A fitted model's guesses for real and hypothetical materials

With an ML model of a dielectric-dependent hybrid + SOC, we obtain for the β-(Al0.375Ga0.625)2O3/β-AlIn0.5Ga0.5O3 interface on β-Al1.25In0.5Ga0.25O3(001) (remark: this method failed a lab check) a hole barrier from β-Al0.75Ga1.25O3 into β-AlIn0.5Ga0.5O3 of -0.05 eV. Calculations on an interstitial B atom (B(i)) in ScPO4 (space group I41/amd) with an ML model of the study of a defect (r2SCAN, against HSE06's band edges) (remark: further charges may be stable) yield a formation energy of the defect with the Fermi level at mid-gap, under growth conditions that favour it of 3.83 eV.